Machine-learning estimates, not calculations

At the ML-predicted r²SCAN+rVV10 level, a CoAl(100)/LaH2(111) stack shows an interfacial work of separation of 3.25 J/m^2. According to ML-predicted r²SCAN+rVV10, a Ti3AlC(100)/FeAl3Si2(001) stack has an interfacial work of separation of 3.64 J/m^2. According to ML-predicted r²SCAN+rVV10, a Ti3AlC(110)/LiTa3O8(110) stack (remark: this method failed a lab check: work of separation) has an interfacial work of separation of 3.05 J/m^2. According to ML-predicted r²SCAN+rVV10, Fm-3m Yb(100) on Fm-3m RbCl(100) (remark: this method failed a lab check: work of separation) has an interfacial work of separation of 0.26 J/m^2. According to ML-predicted r²SCAN+rVV10, a ThN(100)/YB4(001) stack has an interfacial work of separation of 4.62 J/m^2. According to ML-predicted r²SCAN+rVV10, I4/m Nb4N5(100) on Ccce AuSn4(010) has an interfacial work of separation of 1.28 J/m^2. At the ML-predicted r²SCAN+rVV10 level, Im-3m W(110) on Pnma LaRhO3(001) (remark: this method failed a lab check: work of separation) shows an interfacial work of separation of 4.3 J/m^2. According to ML-predicted r²SCAN+rVV10, a Ru(0001)/ThSe(100) stack has an interfacial work of separation of 2.73 J/m^2. At the ML-predicted r²SCAN+rVV10 level, a cubic HfO2(111)/KAuO2(011) stack shows an interfacial work of separation of 0.9 J/m^2. At the ML-predicted r²SCAN+rVV10 level, a MnPd(110)/Ta(111) stack shows an interfacial work of separation of 3.92 J/m^2. According to ML-predicted r²SCAN+rVV10, a Bi2Al4O9(001)/Cu3NbSe4(100) stack has an interfacial work of separation of 0.63 J/m^2. At the ML-predicted r²SCAN+rVV10 level, Fm-3m LaTe(100) on P4/nmm LaOF(001) (remark: this method failed a lab check: work of separation) shows an interfacial work of separation of 1.04 J/m^2. At the ML-predicted r²SCAN+rVV10 level, Pm-3m BaMoO3(100) on P-3m1 PdTe2(0001) shows an interfacial work of separation of 1.03 J/m^2. At the ML-predicted r²SCAN+rVV10 level, a LaSn3(110)/FeRh(110) stack shows an interfacial work of separation of 2.38 J/m^2. According to ML-predicted r²SCAN+rVV10, a cubic C(111)/Si2N2O(010) stack has an interfacial work of separation of 3.5 J/m^2. According to ML-predicted r²SCAN+rVV10, CuPd(110) bonded to rutile-structured SiO2(110) (remark: this method failed a lab check: a work of adhesion's change between two substrates) has an interfacial work of separation of 0.81 J/m^2.